A fitted model's guesses for materials that may not exist

With ML-r2SCAN, we obtain for amorphous Fe59B20Co21 (remark: a learned potential made the glass; the modulus is about 15% above a fully relaxed glass's) a modulus of elasticity of 178 GPa.

Calculations on Al2BaTe2Se2 [Cccm] with ML-r²SCAN+rVV10 yield a hole eff. mass of 0.80 m0.